Rough figures, taken from calculations and perturbed at random.

Estimated migration barrier (within the (0 0 1) plane) for Na migration by the interstitial mechanism in Al2O3 (R-3c, corundum, charge +1) (approximate r²SCAN): 2.8 eV.
In the case of diffusion of interstitial Sn in orthorhombic yttrium(III) fluoride (Pnma, net charge +4), the migration barrier (along [0 1 0]) from approximate r²SCAN is 1.26 eV.
The table lists the approximate r²SCAN migration barrier (in all three dimensions) for C migration by the interstitial mechanism in Y3Al5O12 (Ia-3d, garnet, charge +4) as 1.97 eV.
The migration barrier (in all three dimensions) obtained with approximate r²SCAN for Ge migration by the interstitial mechanism in Cu2O (Pn-3m, cuprite, charge +2) is 0.24 eV.
Note on diffusion of interstitial Mn in zinc blende boron monoarsenide (F-43m, net charge 0, unpaired electrons: 3): migration barrier (in all three dimensions) with approximate r²SCAN is about 1.9 eV.
Approximate r²SCAN predicts the migration barrier (in all three dimensions) for the Te–vacancy pair moving on the As sublattice in zinc blende boron monoarsenide (F-43m, doubly negative) (remark: In r2SCAN the search met a form with two or more host atoms on other elements' sites, 8.0 eV under the path's top; The r2SCAN search in 64 sites also met a path whose top is at only about 7.8 eV; The program warned of excitonic_instability at the lowest form or on the highest hop, so an electronic state may not be the lowest) to be about 9.02 eV.
Approximate r²SCAN | the Sn–vacancy pair moving on the Ga sublattice in β-gallium sesquioxide (C2/m, doubly negative) (remark: r2SCAN's barrier changed by -0.33 eV from the smaller supercell to the larger, so it may not be converged in the cell's size) | migration barrier (along [0 1 0]) | 3.05 eV
In approximate HSE06, the migration barrier (in all three dimensions) associated with diffusion of interstitial F in bixbyite scandium sesquioxide (Ia-3, singly negative) is 2.41 eV.
Approximate r²SCAN puts the migration barrier (in all three dimensions) for diffusion of interstitial C in bcc molybdenum (Im-3m) at about 1.3 eV.
The approximate HSE06 value of the migration barrier (along [0 0 1]) for diffusion of interstitial Fe in rutile germanium(IV) oxide (P4_2/mnm, triply positive, unpaired electrons: 1) (remark: By the program's test, r2SCAN's top is a crossing of two electronic states, and not a smooth saddle; If the spin changes on the way, to 3 unpaired electrons, the barrier in r2SCAN in the smaller cell could be as low as 1.03 eV; If the spin changes on the way, to 5 unpaired electrons, the barrier in r2SCAN could be as low as 0.42 eV; In HSE06 the form with 5 unpaired electrons is 0.19 eV lower, and its own barrier is 0.32 eV) is 1.26 eV.
Approximate r²SCAN puts the migration barrier (within the (0 0 1) plane) for the Sn–vacancy pair moving on the La sublattice in hexagonal lanthanum sesquioxide (P-3m1, doubly negative) at about 1.30 eV.
With the approximate HSE06 functional, the migration barrier (within the (0 0 1) plane) for F migration by the interstitial mechanism in MoS2 (P63/mmc, bulk 2H, charge -1) (remark: r2SCAN's barrier changed by -0.11 eV from the smaller supercell to the larger, so it may not be converged in the cell's size) works out to about 1.0 eV.
What does approximate HSE06 give for the migration barrier (in all three dimensions) of diffusion of interstitial Sn in zinc blende gallium monophosphide (F-43m, net charge 0)? about 0.96 eV.
The approximate HSE06 number for the migration barrier (within the (0 0 1) plane) of diffusion of interstitial Cu in tetragonal tin(II) oxide (P4/nmm, singly positive) is about 1.12 eV.
If approximate r²SCAN is used for diffusion of interstitial Cl in rutile tin(IV) oxide (P4_2/mnm, singly negative), the resulting migration barrier (along [0 0 1]) is about 0.3 eV.
